- Al3Ge in R-3m: ML-r2SCAN+rVV10 interband ε2 at 0.75 eV 87
- CuHfAu2Ga2 in P-6m2: ML-r2SCAN interband ε2 at 0.75 eV 32.9
- NbPdSe in Pca21: ML-r2SCAN interband ε2 at 0.75 eV 24.4
- LaCoC2 in Amm2: ML-r2SCAN interband ε2 at 0.75 eV 8.5
- Ir15Pd2Ta3Zn4 in P63/mmc: ML-r2SCAN interband ε2 at 0.75 eV 74
- NpTa4 in C2/m: ML-r2SCAN interband ε2 at 0.75 eV 71
- Ag3AsPdSeTe2 in Cm: ML-r2SCAN interband ε2 at 0.75 eV 23.7
- C2MoSc in R-3m: ML-r2SCAN interband ε2 at 0.75 eV 19.4
- Ag2Sb2Sr in P4/nmm: ML-r2SCAN+rVV10 interband ε2 at 0.75 eV 14.9
- Bi2Pd9Sn in P4/mmm: ML-r2SCAN interband ε2 at 0.75 eV 27.6
- Ba2Ru4SbSn2Tl in R3: ML-r2SCAN interband ε2 at 0.75 eV 32.6
- V4Ge in C2/m: ML-r2SCAN interband ε2 at 0.75 eV 58
- BaF6Ga in R-3m: ML-r2SCAN interband ε2 at 0.75 eV 2.50
- Ba2Ni2Sb in R-3m: ML-r2SCAN+rVV10 interband ε2 at 0.75 eV 18.5
- Sr3Ho5Mg9Sb12 in R-3: ML-r2SCAN+rVV10 interband ε2 at 0.75 eV 2.43
- Ge7Ni12Sc2 in P-6: ML-r2SCAN interband ε2 at 0.75 eV 56
- MoNi4Pt in F-43m: ML-r2SCAN interband ε2 at 0.75 eV 107
- ordered Zr2Sb0.4P0.6Au in P6322: ML-r2SCAN interband ε2 at 0.75 eV 45.5
- BaPtTl4 in Pmma: ML-r2SCAN interband ε2 at 0.75 eV 47.7
- Cu2Fe3Mn5Si10 in P3: ML-r2SCAN interband ε2 at 0.75 eV 28.3
- Ge6Ni2Ta in C222: ML-r2SCAN interband ε2 at 0.75 eV 47.0
- Ga4La2PdPt3 in P-4m2: ML-r2SCAN interband ε2 at 0.75 eV 57
- AuBa2Pt2 in P4/mbm: ML-r2SCAN interband ε2 at 0.75 eV 15.5
- AsPScZr in P4/mmm: ML-r2SCAN interband ε2 at 0.75 eV 8.1